formula	space group	case	theory	phonon thermal conductivity (κ_ph) [W m⁻¹ K⁻¹]
Hf2Mn2S7O	R3	at 300 K	ML-r2SCAN+U	3.2
K2V3Cu9Se3S12	I-42m	at 300 K	ML-DFT-r2SCAN	0.8
triclinic Ca₂SnSiO₄I₂	P1̄, triclinic	evaluated at temperature T = 300 K	ML-DFT-r2SCAN	1.0
Y4TiSi2O9F6	Cmcm	at 300 K	ML-DFT-r2SCAN	4
orthorhombic indium tellurate	Pnnm, orthorhombic	evaluated at temperature T = 300 K	ML-DFT-r2SCAN	12
monoclinic bismuth chloride	C2/m, monoclinic	evaluated at temperature T = 300 K	ML-r2SCAN+rVV10	0.7
orthorhombic Ni₄FeTeO₈	Cmmm, orthorhombic	evaluated at temperature T = 300 K	ML-r2SCAN+U	13
monoclinic Li₂CrF₄	P2₁/c, monoclinic	evaluated at temperature T = 300 K	ML-r2SCAN+U	2.7
monoclinic Ca₂Fe₃Bi₄Te₂O₉	C2/c, monoclinic	evaluated at temperature T = 300 K	ML-DFT-r2SCAN	1.9
rhombohedral Hg₂NiPoO₆	R3̄, rhombohedral	evaluated at temperature T = 300 K	ML-r2SCAN+U	3.3
orthorhombic Ho₄SiSnSe₂O₈	Pbcm, orthorhombic	evaluated at temperature T = 300 K	ML-DFT-r2SCAN	2.0
AgTaF6	P-1	at 300 K	ML-DFT-r2SCAN	0.8